Values estimated by a neural network for possibly hypothetical materials (not calculations):

compound  space group  functional  predicted bandgap [eV]
monoclinic Ba5ZnSe6  C2/m, monoclinic  ML-r2SCAN+rVV10  2.07